Estimates for ideal, clean interfaces

Calculations on cubic SrO (100) covered by cubic YZn (100) with surrogate r2SCAN+rVV10 (remark: this method failed a lab check: work of separation) yield a work of separation (WoS) of 1.67 J/m2.